Estimates, from a fitted model

# ML-estimated bulk modulus [GPa]; ML-estimated energy of formation [eV/atom]; ML-estimated total thermal conductivity [W/(m K)]; ML-estimated Debye temperature [K]
CsBr0.75I0.25 (space group Fm-3m): 14.4 -2.03 0.79 133
Br3 Co1: 14.9 -0.59 1.28 147
Cs1 H8 Li3 N4: 20.0 -0.43 2.09 366
Cu1 O1 Ta1 Te1: 94 -1.12 3.53 199
Bi2 I1 Se1: 37.5 -0.30 0.62 129
La1 O1 Pt1 S1 (space group #129): 102 -2.16 3.79 247
C1 Ni2: 218 0.07 26.5 448
C1 N1 Zr2: 240 -1.57 57 686